Surrogate-model predictions for known or invented materials

We ran an ML model of a dielectric-dependent hybrid + SOC on the Sr0.5Pb0.5Sn0.75Ti0.25O3/SrTi0.75Sn0.25O3 heterojunction, strained to KNbO3 (001) (remark: this method failed a lab check) and found that its valence band lineup (Sr0.5Pb0.5Sn0.75Ti0.25O3 measured from SrSn0.25Ti0.75O3) is 0.65 eV. When Sr0.5Ca0.5SnO3/Ba0.5Pb0.5Sn0.25Ti0.75O3 on La0.5Y0.5Ga0.5Sc0.5O3(001) is calculated with an ML model of a dielectric-dependent hybrid + SOC (remark: this method failed a lab check), the valence band lineup (Sr0.5Ca0.5SnO3 measured from Ba0.5Pb0.5Sn0.25Ti0.75O3) is -1.47 eV. When the PbGe0.75Ti0.25O3/NaSbO3 heterojunction, strained to CaTiO3 (001) is calculated with an ML model of a dielectric-dependent hybrid + SOC (remark: this method failed a lab check), the valence band lineup (PbTi0.25Ge0.75O3 measured from NaSbO3) is 2.01 eV. When the SrSn0.75Zr0.25O3/LaScO3 heterojunction, strained to KTa0.25Sb0.75O3 (001) is calculated with an ML model of a dielectric-dependent hybrid + SOC (remark: this method failed a lab check), the valence band lineup (SrZr0.25Sn0.75O3 measured from LaScO3) is -0.73 eV. When the La0.5Bi0.5Ga0.5Sc0.5O3/LaAlO3 heterojunction, strained to LaScO3 (001) is calculated with an ML model of a dielectric-dependent hybrid + SOC (remark: this method failed a lab check), the valence band lineup (La0.5Bi0.5Ga0.5Sc0.5O3 measured from LaAlO3) is 0.48 eV. We ran an ML model of a dielectric-dependent hybrid + SOC on the β-AlGaO3/β-Ga2O3 heterojunction, strained to β-AlIn0.25Ga0.75O3 (−201) (remark: this method failed a lab check) and found that its valence band lineup (β-AlGaO3 measured from β-Ga2O3) is -0.19 eV. When AgNbO3/YAl0.5Sc0.5O3 on K0.5Ag0.5TaO3(001) is calculated with an ML model of a dielectric-dependent hybrid + SOC (remark: this method failed a lab check), the valence band lineup (AgNbO3 measured from YAl0.5Sc0.5O3) is 0.92 eV. When the β-Ga0.5Al1.5O3/β-Al0.25In0.5Ga1.25O3 heterojunction, strained to β-In0.25Ga1.75O3 (010) is calculated with an ML model of a dielectric-dependent hybrid + SOC (remark: this method failed a lab check), the valence band lineup (β-Al1.5Ga0.5O3 measured from β-Al0.25In0.5Ga1.25O3) is -0.23 eV. We ran an ML model of a dielectric-dependent hybrid + SOC on the β-Al0.25In0.25Ga1.5O3/β-Ga0.75Al1.25O3 heterojunction, strained to β-Al0.5In0.5GaO3 (001) (remark: this method failed a lab check) and found that its valence band lineup (β-Al0.25In0.25Ga1.5O3 measured from β-Al1.25Ga0.75O3) is 0.19 eV. We ran an ML model of a dielectric-dependent hybrid + SOC on the β-AlGaO3/β-Ga0.5Al1.5O3 heterojunction, strained to β-Al0.5Ga1.5O3 (010) (remark: this method failed a lab check) and found that its valence band lineup (β-AlGaO3 measured from β-Al1.5Ga0.5O3) is 0.13 eV. When the PbZrO3/PbSnO3 heterojunction, strained to AgTaO3 (001) is calculated with an ML model of a dielectric-dependent hybrid + SOC (remark: this method failed a lab check), the valence band lineup (PbZrO3 measured from PbSnO3) is 0.39 eV. We ran an ML model of a dielectric-dependent hybrid + SOC on the LaLuO3/Ag0.5K0.5NbO3 heterojunction, strained to PbSnO3 (001) (remark: this method failed a lab check) and found that its valence band lineup (LaLuO3 measured from K0.5Ag0.5NbO3) is -0.07 eV.